# Output of a DFT surrogate for possibly hypothetical materials (not first-principles results)

Q: What does ML-r2SCAN give for Al₂ZnIn₃ in Imma, no. 74?
A: The atomic volume is 21.5 A^3/atom.